Task: estimate the ML-r²SCAN result for Li8ZrO6 (lithium zirconium oxide) [P4/nmm] (300 K).
Answer: phonon thermal diffusivity 1.36 mm²/s

Q: What does ML-r²SCAN give for Ac5Yb3Gd2S15 (actinium ytterbium gadolinium sulfide) [Cmcm] (300 K)?
A: The phonon thermal diffusivity is 1.39 mm²/s.

Task: estimate the ML-r²SCAN result for NdGaO3 (neodymium gallium oxide) [P63cm] (300 K).
Answer: phonon thermal diffusivity 3.22 mm²/s

Q: What does ML-r²SCAN give for CaPtF6 [P21/c] (at 300 K)?
A: The phonon thermal diffusivity is 0.61 mm²/s.